Estimated by a model fitted to DFT

crystal	theory	remark	separation work [J/m²]
tetragonal Hf3Ge(110) deposited on orthorhombic ZrGe2(010)	surrogate r2SCAN+rVV10	-	4.55
trigonal Ti3O(10-10) deposited on L21 Co2MnGe(111)	surrogate r2SCAN+rVV10	-	4.53
bcc K(110) deposited on cubic Ba3SnO(110)	surrogate r2SCAN+rVV10	-	0.42
orthorhombic CaZrO3(010) deposited on orthorhombic Ba2PdF6(100)	surrogate r2SCAN+rVV10	-	1.48
hcp Os(10-10) deposited on tetragonal CdSiAs2(110)	surrogate r2SCAN+rVV10	this method failed a lab check: work of separation	2.93
face-centered cubic Ni(110) deposited on B1 NaI(100)	surrogate r2SCAN+rVV10	this method failed a lab check: work of separation	0.78
cubic GaSb(110) deposited on tetragonal Ba2PbO4(112)	surrogate r2SCAN+rVV10	-	1.4
P-3m1 PtSe2(0001) on P63/mmc Os(0001)	surrogate r2SCAN+rVV10	-	1.67
L12 VIr3(110) deposited on cubic Ba3SnO(110)	surrogate r2SCAN+rVV10	-	2.08
hexagonal YCu5(0001) deposited on trigonal Sb2Te(0001)	surrogate r2SCAN+rVV10	-	1.45
P63/mmc Ti2InN(0001) on C2/m TaTe2(20-1)	surrogate r2SCAN+rVV10	-	2.04
rutile RuO2(101) deposited on fcc Pt(110)	surrogate r2SCAN+rVV10	-	2.21